Surrogate-model predictions for possibly hypothetical materials

With ML-r2SCAN, we obtain for Zn2CuF6 in P-31m (at 300 K) a κ<sub>L</sub> (isotopically pure) of 4.4 W/(m K).
With an ML model of a dielectric-dependent hybrid with spin–orbit coupling, we obtain for SrGeO3/AgTa0.5Nb0.5O3 on Sr0.5Pb0.5Zr0.25Ge0.75O3(001) (remark: this method failed a lab check) a band offset CBM(second layer) − CBM(first layer) of 0.96 eV.
With ML-r2SCAN, we obtain for the orthorhombic AlFe<sub>6</sub>Ta(1 1 3) surface in Pmm2 a γ<sub>surf</sub> of 2.45 J m-2.
Calculations on trigonal Ag<sub>4</sub>Mg<sub>3</sub>Ca<sub>2</sub> in P-3m1 with ML-r2SCAN yield a predicted band-gap energy of 0.00 eV.
Calculations on La6Ti5Mn4Zn6Ga5 in Cmcm with ML-r2SCAN yield a plasma frequency of 1.47 eV.
With ML-r2SCAN, we obtain for amorphous Fe<sub>53</sub>P<sub>25</sub>Ni<sub>22</sub> (remark: a learned potential made the glass) a density of 7.24 g cm⁻³.
With ML-r2SCAN+rVV10, we obtain for V(100) deposited on WC(11-20) (remark: this method failed a lab check) an ideal work of separation of 6.15 J m-2.
With ML-HSE06, we obtain for trigonal In<sub>2</sub>Te<sub>2</sub>S in P-3m1 a high-frequency dielectric constant of 8.3.
Calculations on orthorhombic Nb<sub>2</sub>Sc<sub>2</sub>MgSr<sub>5</sub>O<sub>14</sub> in Pna2<sub>1</sub> with ML-r2SCAN+rVV10 yield a m<sub>h</sub>* of 3.5 m0.
Calculations on amorphous Y<sub>2</sub>O<sub>3</sub>-SiO<sub>2</sub>-Al<sub>2</sub>O<sub>3</sub> (molar ratio 37:42.5:20.5) with ML-r2SCAN (remark: a learned potential made the glass) yield a formation energy of -3.41 eV per atom.
With ML-HSE06 with spin–orbit coupling, we obtain for Al0.25Ga0.75P/Al0.4375Ga0.5625As0.4375P0.5625 on Al0.3125Ga0.6875P(001) (remark: this method failed a lab check) a band offset CBM(second layer) − CBM(first layer) of -0.11 eV.
Calculations on the (0001) surface of NaRhS2 in P-3m1 with ML-r2SCAN+rVV10 yield a VBM depth below vacuum of 1.91 eV.